At the ML-HSE06+SOC level, Ge0.90625Sn0.09375/AlAs0.875Sb0.125 on InP(110) (remark: this method failed a lab check) shows an electron barrier from the first layer into the second of 0.66 eV. At the ML-HSE06+SOC level, the interface of Zn₀.₇₅Cd₀.₂₅S₀.₁₈₇₅Se₀.₁₂₅Te₀.₆₈₇₅ with Al₀.₈₇₅Ga₀.₁₂₅As₀.₇₅Sb₀.₂₅ on GaAs(001) (remark: this method failed a lab check) shows an electron barrier from the first layer into the second of -0.07 eV. At the ML-HSE06+SOC level, the interface of Al₀.₅₆₂₅Ga₀.₄₃₇₅Sb with GaAs₀.₁₈₇₅Sb₀.₈₁₂₅ on GaSb(001) (remark: this method failed a lab check) shows an electron barrier from the first layer into the second of -0.65 eV. According to ML-HSE06+SOC, the interface of In₀.₂₅Al₀.₁₂₅Ga₀.₆₂₅As₀.₈₁₂₅P₀.₁₈₇₅ with AlAs₀.₉₃₇₅P₀.₀₆₂₅ on Si₀.₉₀₆₂₅Sn₀.₀₉₃₇₅(001) (remark: this method failed a lab check) has an electron barrier from the first layer into the second of 0.02 eV. According to ML-HSE06+SOC, the interface of In₀.₁₈₇₅Ga₀.₈₁₂₅As₀.₆₈₇₅Sb₀.₃₁₂₅ with In₀.₃₁₂₅Al₀.₆₈₇₅As₀.₈₇₅P₀.₁₂₅ on GaAs(110) (remark: this method failed a lab check) has an electron barrier from the first layer into the second of 0.15 eV. According to ML-HSE06+SOC, the interface of In₀.₂₅Ga₀.₇₅P with In₀.₂₅Al₀.₇₅As on In₀.₂₅Ga₀.₇₅P(001) (remark: this method failed a lab check) has an electron barrier from the first layer into the second of -0.33 eV. According to ML-HSE06+SOC, the interface of AlAs₀.₅₆₂₅Sb₀.₄₃₇₅ with In₀.₃₁₂₅Ga₀.₆₈₇₅As on InAs(110) (remark: this method failed a lab check) has an electron barrier from the first layer into the second of -1.19 eV. According to ML-HSE06+SOC, In0.6875Ga0.3125As/In0.25Al0.75As0.4375Sb0.5625 on In0.25Al0.75Sb(001) (remark: this method failed a lab check) has an electron barrier from the first layer into the second of 1.18 eV. At the ML-HSE06+SOC level, In0.8125Al0.1875As/GaAs0.5Sb0.5 on InP(001) (remark: this method failed a lab check) shows an electron barrier from the first layer into the second of 0.38 eV. At the ML-HSE06+SOC level, the interface of In₀.₁₂₅Al₀.₄₃₇₅Ga₀.₄₃₇₅N with Al₀.₁₈₇₅Ga₀.₈₁₂₅N on GaN(0001) (remark: this method failed a lab check) shows an electron barrier from the first layer into the second of 0.10 eV. At the ML-HSE06+SOC level, the interface of In₀.₇₅Ga₀.₂₅As with In₀.₁₂₅Ga₀.₈₇₅As on InP(001) (remark: this method failed a lab check) shows an electron barrier from the first layer into the second of 0.23 eV. According to ML-HSE06+SOC, the interface of In₀.₃₁₂₅Al₀.₃₁₂₅Ga₀.₃₇₅Sb₀.₃₁₂₅P₀.₆₈₇₅ with GaAs on Ge(110) (remark: this method failed a lab check) has an electron barrier from the first layer into the second of -0.13 eV. At the ML-HSE06+SOC level, the interface of In₀.₁₈₇₅Ga₀.₈₁₂₅As₀.₅₆₂₅P₀.₄₃₇₅ with ZnSe₀.₈₁₂₅Te₀.₁₈₇₅ on InAs(001) (remark: this method failed a lab check) shows an electron barrier from the first layer into the second of 0.43 eV. According to ML-HSE06+SOC, the interface of In₀.₃₇₅Al₀.₃₁₂₅Ga₀.₃₁₂₅As with InP on InP(001) (remark: this method failed a lab check) has an electron barrier from the first layer into the second of -0.03 eV. At the ML-HSE06+SOC level, the interface of In₀.₆₂₅Ga₀.₃₇₅As with GaAs₀.₃₇₅Sb₀.₆₂₅ on AlAs(001) (remark: this method failed a lab check) shows an electron barrier from the first layer into the second of 0.68 eV. At the ML-HSE06+SOC level, Al0.875Ga0.125As0.1875Sb0.8125/InAs0.6875P0.0625Sb0.25 on GaAs(001) (remark: this method failed a lab check) shows an electron barrier from the first layer into the second of -0.55 eV.